# Properties predicted by machine learning for materials that may not exist

ML-r²SCAN+rVV10 gives a Rh (001)/C-terminated MoC (0001) (tungsten carbide type) stack (remark: this method failed a lab check) an ideal work of separation of 6.28 J/m².
ML-DFT-PBEsol predicts that MoIr2 in Immm has an electron-phonon resistivity at 300 K of 11.0 micro-ohm cm.
ML-DFT (r2SCAN) gives an IrSi contact on GaSb (110) an energy per unit interface area of 1.01 J/m².
ML-r²SCAN+rVV10 with HSE06 band edges predicts that a Mo3Si (111) (Pm-3n) contact on In4Sn3O12 (001) (P-1) (remark: this method failed a lab check) has an n-type barrier height of -0.48 eV.
ML-r²SCAN+rVV10 gives a-Si0.98Zr0.02O0.898N0.735 (remark: a learned potential made the glass) a modulus of elasticity of 152 GPa.
ML-DFT (r2SCAN) predicts that an amorphous SiO2/HfO2 gate stack with 75% Ti–25% Pa oxide dipole layer (remark: a learned potential made the glass; this method failed a lab check; the HfO2 is largely crystalline) has a threshold voltage shift ΔVth of -0.118 V.
ML-DFT (r2SCAN) gives a (010) slab of mercury manganese oxide (HgMnO2) in Pmmn, No. 59 a VBM depth below vacuum of 4.76 eV.
ML-DFT (r2SCAN) gives magnesium barium oxide (MgBaO2) in P3m1, No. 156 a static dielectric constant κ of 14.1.
ML-r²SCAN+rVV10 gives P6/mmm HfB2(10-11) on Pbcn W2C(101) (remark: this method failed a lab check) an ideal work of separation of 4.35 J/m².
ML-r²SCAN+U predicts that PVO4 in Imma, No. 74 has a bulk modulus B of 123 GPa.
ML-DFT (r2SCAN) predicts that ScHf2Ag in Pmma has a formation energy per atom of -0.08 eV per atom.
ML-DFT (r2SCAN) predicts that a dilute Nb solute in Hf in P63/mmc has an impurity solution energy relative to its pure element of 0.64 eV.